Approximate values: calculated results with some random noise added.

Turning to Sn migration by the interstitial mechanism in BAs (F-43m, zinc-blende, charge 0), the approximate HSE 3D migration barrier amounts to 2.73 eV.
Going by approximate r²SCAN, the 3D migration barrier for Pt migration by the vacancy mechanism in Mo (Im-3m, bcc, on Mo's site, paired with a vacancy of Mo) should be about 1.04 eV.
Q: What is the approximate HSE migration barrier within the (0 0 1) plane for F diffusing interstitially in 4H-SiC (P6₃mc, q=+1)? A: 1.81 eV.
Density functional theory with approximate HSE puts the 3D migration barrier for Mo migration by the interstitial mechanism in TiO2 (I41/amd, anatase, charge +4) (remark: If the spin changes on the way, to 2 unpaired electrons, the barrier in r2SCAN could be as low as 1.45 eV; If the spin changes on the way, to 2 unpaired electrons, the barrier in HSE06 could be as low as 1.45 eV) at 1.7 eV.
With approximate HSE, the 3D migration barrier for vanadium migration by the interstitial mechanism in Y2O3 (Ia-3, bixbyite, charge +2, unpaired electrons: 3) is about 2.21 eV.
Based on approximate HSE, the 3D migration barrier for Pt diffusing interstitially in fluorite-type CaF₂ (Fm-3m, q=0) is estimated at about 0.9 eV.
When Ag migration by the vacancy mechanism in Rh (Fm-3m, fcc, on Rh's site, paired with a vacancy of Rh) is treated with approximate r²SCAN, the 3D migration barrier is about 1.8 eV.
System: Zn diffusing interstitially in diamond-cubic Ge (Fd-3m, q=+2); functional: approximate HSE; 3D migration barrier: 0.8 eV.
For diffusion of Al-site Ca via Al vacancies in wurtzite AlN (P6₃mc, q=-4) (remark: The guest and the vacancy have formal charges of one sign, so they may repel, and be kept together only by the definition), the approximate HSE migration barrier within the (0 0 1) plane is about 2.6 eV.
Approximate r²SCAN 3D migration barrier for H migration by the interstitial mechanism in Ti (P63/mmc, hcp): about 0.6 eV.
The approximate r²SCAN functional places the 3D migration barrier for Al diffusing interstitially in cuprite Cu₂O (Pn-3m, q=+1) (remark: The r2SCAN search in the smaller supercell gave a path whose top lies 0.6 eV above this path's highest saddle in that same cell; r2SCAN's barrier changed by +0.35 eV from the smaller supercell to the larger, so it may not be converged in the cell's size; In r2SCAN a form with the displaced host atom further from the guest, or the host further rearranged, lies up to 0.2 eV below the lowest compact form) at about 1.11 eV.
[approximate r²SCAN] The migration barrier within the (0 0 1) plane for Mo migration by the interstitial mechanism in SnO (P4/nmm, tetragonal, charge +2, unpaired electrons: 2) (remark: The search reached its limit of time before it had tried every likely hop, so a lower path is likelier than usual) is about 1.78 eV.
Evaluating the 3D migration barrier for Be migration by the interstitial mechanism in LaAlO3 (R-3c, rhombohedral, charge +2) with approximate HSE gives about 0.9 eV.
Within the approximate HSE approximation, the migration barrier within the (0 0 1) plane for Sb diffusing interstitially in bulk 2H-WS₂ (P6₃/mmc, q=0, unpaired electrons: 1) (remark: r2SCAN's barrier changed by -0.34 eV from the smaller supercell to the larger, so it may not be converged in the cell's size) takes the value 0.65 eV.
We consider diffusion of Ge-site Sb via Ge vacancies in diamond-cubic Ge (Fd-3m, q=-2, unpaired electrons: 1) (remark: At the lowest form or the saddle a carrier is only weakly bound, and spreads over much of the supercell; The program warned of excitonic_instability at the lowest form or on the highest hop, so an electronic state may not be the lowest), for which the approximate r²SCAN 3D migration barrier is about 0.63 eV.
In the approximate r²SCAN description of Cl diffusing interstitially in monoclinic ZrO₂ (P2₁/c, q=+1) (remark: The r2SCAN search in 96 sites also met a path whose top is at only about 1.2 eV), the migration barrier within the (1 0 0) plane is about 1.5 eV.
We report the approximate HSE Em along [0 0 1] for C migration by the interstitial mechanism in ZrSiO4 (I41/amd, zircon-type, charge +4) as 1.82 eV.
